monoclinic La2CoGe in P21/m, monoclinic by ML-r²SCAN → Re(ε) at 633 nm 3.5
tetragonal La2CuZn7 in P-4m2, tetragonal by ML-r²SCAN → product of resistivity and mean free path 13.0 ×10⁻¹⁶ Ω m²